Machine-learning estimates for known or invented materials

Calculations on a neutral missing hafnium atom (VHf) in tetragonal Mn₂Hf [I4/mcm, tetragonal] (Hf-rich) with ML-DFT-r2SCAN yield an energy of formation with atoms fixed at their unrelaxed positions of 3.64 eV.
Calculations on a neutral missing iridium atom (VIr) in rhombohedral Li₈IrO₆ [R-3, rhombohedral] (Ir-rich) with ML-DFT-r2SCAN yield an energy of formation with atoms fixed at their unrelaxed positions of 6.5 eV.
With ML-DFT-r2SCAN, we obtain for a neutral missing gold atom (Va_Au) in triclinic AgAu₃V₄O₁₆ [P-1, triclinic] (Au-rich) an energy of formation with atoms fixed at their unrelaxed positions of 6.0 eV.
Calculations on a neutral missing lanthanum atom (VLa) in tetragonal LaCoP₃ [I4mm, tetragonal] (La-rich) with ML-DFT-r2SCAN yield an energy of formation with atoms fixed at their unrelaxed positions of 5.11 eV.
Calculations on a neutral missing arsenic atom (VAs) in trigonal Hf₃C₂As₂ [P-3m1, trigonal] (As-rich) with ML-DFT-r2SCAN yield an energy of formation with atoms fixed at their unrelaxed positions of 2.41 eV.
Calculations on a neutral missing arsenic atom (VAs) in orthorhombic Zr₃RhAs [Cmcm, orthorhombic] (As-rich) with ML-DFT-r2SCAN yield an energy of formation with atoms fixed at their unrelaxed positions of 4.59 eV.
Calculations on a neutral missing palladium atom (VPd) in tetragonal Pd₅ZnSe [P4/mmm, tetragonal] (Pd-rich) with ML-DFT-r2SCAN yield an energy of formation with atoms fixed at their unrelaxed positions of 0.87 eV.
Calculations on a neutral Ti vacancy in TiAgAs2 [Pnma] (Ti-rich) with ML-DFT-r2SCAN yield an energy of formation with atoms fixed at their unrelaxed positions of 3.50 eV.
With ML-DFT-r2SCAN, we obtain for a neutral Sr vacancy in SrCN2 [R-3m] (Sr-rich) an energy of formation with atoms fixed at their unrelaxed positions of 9.1 eV.
With ML-DFT-r2SCAN, we obtain for a neutral missing oxygen atom (VO) in tetragonal Ba₈HfS₇O₂₄ [I4mm, tetragonal] (O-rich) an energy of formation with atoms fixed at their unrelaxed positions of 3.35 eV.
With ML-DFT-r2SCAN, we obtain for a neutral missing silicon atom (VSi) in X1-lanthanum oxyorthosilicate (Si-rich) an energy of formation with atoms fixed at their unrelaxed positions of 15.8 eV.
Calculations on a neutral missing silicon atom (VSi) in tetragonal BaPd₂Si₂ [I4/mmm, tetragonal] (Si-rich) with ML-DFT-r2SCAN yield an energy of formation with atoms fixed at their unrelaxed positions of 1.52 eV.
With ML-r2SCAN+rVV10, we obtain for a neutral missing strontium atom (VSr) in orthorhombic SrTe (strontium telluride) [Pnma, orthorhombic] (Sr-rich) an energy of formation with atoms fixed at their unrelaxed positions of 5.9 eV.
Calculations on a neutral missing magnesium atom (VMg) in zinc-blende magnesium oxide (Mg-rich) with ML-DFT-r2SCAN yield an energy of formation with atoms fixed at their unrelaxed positions of 10.3 eV.
With ML-DFT-r2SCAN, we obtain for a neutral missing arsenic atom (Va_As) in hexagonal V₂RhAs [P6₃/mmc, hexagonal] (As-rich) an energy of formation with atoms fixed at their unrelaxed positions of 3.55 eV.
Calculations on a neutral missing neodymium atom (VNd) in orthorhombic Nd₂Co₃In₉ [Cmcm, orthorhombic] (Nd-rich) with ML-DFT-r2SCAN yield an energy of formation with atoms fixed at their unrelaxed positions of 3.19 eV.